Estimates for ideal, clean interfaces

| Formula | Method | Remark | Separation work [J m-2] |
|---|---|---|---|
| C2/m Sr2Ru3O10(100) on P6422 TaSi2(0001) | ML-predicted r2SCAN+rVV10 | - | 2.6 |
| t-HfO2(001) covered by Th(100) | ML-predicted r2SCAN+rVV10 | this method failed a lab check: work of separation | 2.2 |
| F-43m BAs(110) on Fd-3m ZnRh2O4(110) | ML-predicted r2SCAN+rVV10 | - | 2.5 |
| RbTmO2(10-14) covered by trigonal GeO2(10-11) | ML-predicted r2SCAN+rVV10 | - | 1.3 |